Properties predicted by machine learning:

Within ML-r2SCAN+rVV10 with HSE06 band edges, a gallium-for-selenium substitution (GaSe) in orthorhombic AgRbSe₄ in P2₁2₁2₁, orthorhombic (optimal growth conditions for forming the defect) (remark: further charges may be stable) is found to have a defect formation energy at mid-gap of 1.81 eV.
Within ML-r2SCAN+rVV10, amorphous hafnium strontium oxide (Hf₀.₇₈Sr₀.₂₂O₁.₇₈) (remark: a learned potential made the glass) is found to have a mass density ρm of 8.27 g/cm^3.
Ba2ZnPN in P21/m was studied in ML-DFT-r2SCAN, where its bulk modulus B0 equals 48.0 GPa.
Within ML-r2SCAN+rVV10, monoclinic C₂HKN₄O₂ in P2₁/c, monoclinic is found to have a hole effective mass mh* of 15.7 m_0.
amorphous In30Al29Nb27Ga14 oxide was studied in ML-DFT-r2SCAN (remark: a learned potential made the glass), where its static relative permittivity equals 14.7.
Within ML-r2SCAN+rVV10 with HSE06 band edges, the TaS₂/ML ZrS₂ junction (remark: this method failed a lab check) is found to have an n-SBH of 1.03 eV.
Within ML-r2SCAN+rVV10, Cu₃Au(111) on top of Zr-terminated ZrB₂(0001) (remark: this method failed a lab check) is found to have a work of separation W_sep of 4.02 J m-2.
Within ML-r2SCAN+rVV10, SrNb2O6 in Pm-3 is found to have a predicted VBM–CBM gap of 2.17 eV.
Within ML-HSE06 on a learned potential's paths, oxygen diffusion via vacancies in tetragonal nickel orthotitanate (Ni₂TiO₄) in P4₃22, tetragonal (ion charge: -2, path: the easiest) is found to have an activation energy for migration of 0.92 eV.
Within ML-DFT-r2SCAN, Tc2Te3Mo4Se9 in P21/c is found to have an ε∞ (r2SCAN) of 14.1.
the RuO₂(110)/ML PdS₂ junction was studied in ML-r2SCAN+rVV10, where its unrelaxed work of separation W_sep equals 0.50 J m-2.
cubic V₃Sb(110) on top of tetragonal TiAl(110), coincidence cell 4 was studied in ML-r2SCAN+rVV10 (remark: this method failed a lab check), where its work of separation W_sep equals 4.34 J m-2.
Within ML-DFT-r2SCAN, hexagonal Ag₄O₆Sr in P6̄m2, hexagonal is found to have a ħω_p of 2.26 eV.
the InAsP (43.75% P)–GaAsSb (75% Sb) heterointerface on GaSb(001) was studied in ML-HSE06+SOC (remark: this method failed a lab check), where its band offset VBM(first layer) − VBM(second layer) equals -0.61 eV.
Within ML-r2SCAN+rVV10, tetragonal Ta₃Te₂ (103) in I4/mmm, tetragonal is found to have a specific surface energy of 0.92 J m-2.
an Yb₃Si₅/InGaAs₂(110) Schottky contact was studied in ML-DFT-r2SCAN, where its areal energy density of the interface equals 0.11 J m-2.